Properties predicted by machine learning (not calculations)

## CuMgO2 in Cmme, (201) surface
ML-r2SCAN+U+rVV10 results
ionisation energy: 4.9 eV

## NH4BePO4 in Pna21, (010) surface
ML-r2SCAN results
ionisation energy: 6.4 eV

## orthorhombic YS2 (yttrium disulfide) in Pnma, (201) face
ML-r2SCAN+rVV10 results
ionisation energy: 5.1 eV

## (101)-oriented triclinic C22H24CoN4O8 surface in P-1
ML-r2SCAN results
ionisation energy: 4.8 eV

## (11-1)-oriented monoclinic AlS2 surface in P2_1/c
ML-r2SCAN results
ionisation energy: 6.3 eV

## (100)-oriented tetragonal In2BaTe4 surface in I-4
ML-r2SCAN results
ionisation energy: 5.7 eV

## (010)-oriented monoclinic SnZnCaGeN4 surface in Pc
ML-r2SCAN results
ionisation energy: 4.4 eV

## (100)-oriented orthorhombic TiCdN2 surface in Pna2_1
ML-r2SCAN results
ionisation energy: 4.4 eV

## NiWO4 in P21/c, (011) surface
ML-r2SCAN+rVV10 results
ionisation energy: 7.3 eV

## (10-11)-oriented hexagonal CdSiAsP surface in P-6m2
ML-r2SCAN results
ionisation energy: 5.0 eV

## (110)-oriented cubic AlTl3O3 surface in P2_13
ML-r2SCAN results
ionisation energy: 4.9 eV

## (10-10)-oriented hexagonal MoW3Se8 surface in P-6m2
ML-r2SCAN results
ionisation energy: 5.0 eV